# Estimates from a network trained on simulations for materials that may not exist

Zr50Mo32Si18 metallic glass (2.317 g/cm3) was studied in ML-r2SCAN+rVV10 (remark: a learned potential made the glass), where its average bond length equals 2.672 Å.
Within ML-r2SCAN+rVV10, a-(TiO2)0.953(La2O3)0.047 (remark: a learned potential made the glass) is found to have an average bond length of 2.017 Å.
a-(ZrO2)0.61(SiO2)0.3(HfO2)0.09 was studied in ML-r2SCAN+rVV10 (remark: a learned potential made the glass), where its average bond length equals 2.020 Å.
Within ML-r2SCAN+rVV10, amorphous Si96Y4 oxynitride with 45% N (remark: a learned potential made the glass) is found to have an average bond length of 1.723 Å.
amorphous 42.9Al2O3·32.9SiO2·24.3BaO was studied in ML-r2SCAN+rVV10 (remark: a learned potential made the glass), where its average bond length equals 2.049 Å.
Within ML-r2SCAN+rVV10, a-Zr0.69La0.31O1.71N0.09 (remark: a learned potential made the glass) is found to have an average bond length of 2.258 Å.
Within ML-DFT-r2SCAN, amorphous Co76P18B6 (remark: a learned potential made the glass) is found to have an average bond length of 2.448 Å.
Within ML-r2SCAN+rVV10, a-Al0.72Mg0.28O0.989N0.247 (remark: a learned potential made the glass) is found to have an average bond length of 1.886 Å.
amorphous 59.1ZnO·25.8Al2O3·11.3ZrO2·3.8SnO2 was studied in ML-r2SCAN+rVV10 (remark: a learned potential made the glass), where its average bond length equals 1.929 Å.
Within ML-DFT-r2SCAN, W58Sr31C11 metallic glass (remark: a learned potential made the glass) is found to have an average bond length of 3.146 Å.
a-(SiO2)0.953(Li2O)0.026(Y2O3)0.021 was studied in ML-r2SCAN+rVV10 (remark: a learned potential made the glass), where its average bond length equals 1.665 Å.
a-Si34Te39S27 was studied in ML-r2SCAN+rVV10 (remark: a learned potential made the glass), where its average bond length equals 2.375 Å.
a-Al0.82Ca0.12Si0.06O0.588N0.588 was studied in ML-r2SCAN+rVV10 (remark: a learned potential made the glass), where its average bond length equals 1.940 Å.
a-Ge4Te82S14 was studied in ML-r2SCAN+rVV10 (remark: a learned potential made the glass), where its average bond length equals 2.725 Å.
amorphous Hf72Zr21Ta4Si3 oxide was studied in ML-r2SCAN+rVV10 (remark: a learned potential made the glass), where its average bond length equals 2.097 Å.
Within ML-r2SCAN+rVV10, a-Nb8Sb42Se50 (remark: a learned potential made the glass) is found to have an average bond length of 2.668 Å.
a-Hf49C19H32 (1.908 g/cm3) was studied in ML-r2SCAN+rVV10 (remark: a learned potential made the glass), where its average bond length equals 2.303 Å.
Within ML-r2SCAN+rVV10, a-Si0.7W0.3O1.247N0.702 (remark: a learned potential made the glass) is found to have an average bond length of 1.813 Å.
a-(SnO2)0.84(HfO2)0.1(GeO2)0.06 was studied in ML-r2SCAN+rVV10 (remark: a learned potential made the glass), where its average bond length equals 2.061 Å.
Within ML-r2SCAN+rVV10, a-Sn12Sb45Se43 (remark: a learned potential made the glass) is found to have an average bond length of 2.757 Å.
Within ML-r2SCAN+rVV10, amorphous 54.5ZnO·24.7In2O3·15.6GeO2·5.2B2O3 (remark: a learned potential made the glass) is found to have an average bond length of 2.010 Å.
Co69Li14Si9B8 metallic glass was studied in ML-DFT-r2SCAN (remark: a learned potential made the glass), where its average bond length equals 2.480 Å.
amorphous Si50Ti34Mo16 oxide was studied in ML-r2SCAN+rVV10 (remark: a learned potential made the glass), where its average bond length equals 1.760 Å.
amorphous Si53Ta19Ti19P9 oxide was studied in ML-r2SCAN+rVV10 (remark: a learned potential made the glass), where its average bond length equals 1.734 Å.
a-Cu15Sb85 was studied in ML-r2SCAN+rVV10 (remark: a learned potential made the glass), where its average bond length equals 2.840 Å.
Within ML-r2SCAN+rVV10, amorphous 50.8Sc2O3·41.3SiO2·7.9Ta2O5 (remark: a learned potential made the glass) is found to have an average bond length of 2.003 Å.
amorphous Al62Zr28Si10 was studied in ML-DFT-r2SCAN (remark: a learned potential made the glass), where its average bond length equals 2.891 Å.
Within ML-r2SCAN+rVV10, amorphous Ta69Al21Ti7Zn3 oxide (remark: a learned potential made the glass) is found to have an average bond length of 1.925 Å.
Fe38Co32Nb18Cr12 metallic glass was studied in ML-DFT-r2SCAN (remark: a learned potential made the glass), where its average bond length equals 2.651 Å.
Within ML-r2SCAN+rVV10, a-Zn7Sb23Te70 (remark: a learned potential made the glass) is found to have an average bond length of 2.850 Å.
amorphous 23.5In2O3·38.3ZnO·25.9SnO2·12.3GeO2 was studied in ML-r2SCAN+rVV10 (remark: a learned potential made the glass), where its average bond length equals 2.064 Å.
amorphous 57La2O3·29.9Ta2O5·13.1BaO was studied in ML-r2SCAN+rVV10 (remark: a learned potential made the glass), where its average bond length equals 2.374 Å.